compound; space group; case; theory; remark; result
C10H8ClN3O2Zn(001); P-1; -; ML-r2SCAN+rVV10; -; E_surf 0.13 J/m²
Nd3BrCl2O3; Iba2; (100) surface, from the bulk band edges; ML-r2SCAN+U; 4f levels left out; ionization energy 6.48 eV
niobium oxide phosphate; C2; -; ML-hybrid DFT (HSE06); -; electronic dielectric constant 3.58
Ti4CuSi4(310); C2/m; -; ML-DFT (r2SCAN); -; r²SCAN adsorption energy of O -2.07 eV
cubic ZnS (110) deposited on orthorhombic YF3 (010); -; -; ML-r2SCAN+rVV10 with HSE06 band edges; -; VBO (ZnS relative to YF3) 4.54 eV
Li2CO3 (001)–Al (111) interface; -; -; ML-r2SCAN+rVV10; this method failed a lab check; interface separation energy 0.28 J/m²
ordered ZnSe0.5S0.5; R-3m; -; ML-DFT (r2SCAN); -; estimated VBM–CBM gap 0.68 eV
CeO2 (111)–Cu (001) interface; -; -; ML-r2SCAN+rVV10 with HSE06 band edges; -; barrier height Φ_Bn 0.80 eV
Ga3Se(10-14); R-3m; -; ML-r2SCAN+rVV10; -; E_surf 0.49 J/m²
orthorhombic V6Si5 (010) on top of trigonal Ce2N2Se (01-11); -; -; ML-r2SCAN+rVV10 with HSE06 band edges; this method failed a lab check; barrier height Φ_Bn 0.43 eV
ordered Sn0.5Ge0.5Se; C2/m; Se diffusing interstitially, path: the easiest; ML-HSE06 on a learned potential's paths; -; E_m 0.43 eV
BaPt(PO4)2; C2/m; -; ML-DFT (r2SCAN); -; electron effective mass 1.78 m0
Ba0.5Ca0.5SnO3/BaTi0.25Ge0.75O3 interface, (001) orientation, at the in-plane lattice constant of GdScO3; -; -; an ML model of a dielectric-dependent hybrid+SOC; this method failed a lab check; VBO (Ba0.5Ca0.5SnO3 relative to BaTi0.25Ge0.75O3) -0.86 eV
ScNi2 on InAlAs2(001); -; -; ML-r2SCAN with HSE06 band edges; this method failed a lab check; barrier height Φ_Bn 0.34 eV
TlInSi2(11-2); C2/m; -; ML-r2SCAN+rVV10; -; E_surf 0.64 J/m²
Sr3ScIn4; P4/mmm; -; ML-DFT (r2SCAN); -; heat of formation -0.49 eV per atom
Si0.9Na0.1O1.85 glass; -; -; ML-r2SCAN with HSE06's shift; "a learned potential made the glass; this method failed a lab check"; estimated optical band gap (Tauc) 7.33 eV
Ba2PuIrO6; I4/m; neutral Ba-site vacancy, Ba-rich; ML-DFT (r2SCAN); -; formation energy 6.13 eV
SiWOxNy glass (Si:W = 85:15, O:N = 36:64); -; -; ML-r2SCAN+rVV10; a learned potential made the glass; gravimetric density 3.94 g/cm³
Zr0.46Al0.32Hf0.22O1.84 glass; -; -; ML-r2SCAN+rVV10; a learned potential made the glass; Young modulus 146 GPa
Ge0.11Si0.82Se0.07 glass; -; -; ML-r2SCAN+D3; a learned potential made the glass; energy of formation -0.37 eV per atom
GeSi2O6; P32; (20-21) surface, from the bulk band edges; ML-DFT (r2SCAN); -; ionization energy 8.84 eV
Mg(HSO4)2·H2O; P21/c; -; ML-r2SCAN+rVV10; -; electron effective mass 0.53 m0
Sc3ZrNi2(120); Pmc21; -; ML-DFT (r2SCAN); -; E_surf 1.55 J/m²